Estimates from a network trained on simulations (not calculations):

AuCa2Ga7 (space group P-4m2, no. 115) by ML-r2SCAN meta-GGA -> L* value 82.1
F6IrLi2 (space group C2/m, no. 12) by ML-r2SCAN meta-GGA -> estimated logarithmic volume derivative of the minimum direct bandgap 0.53 eV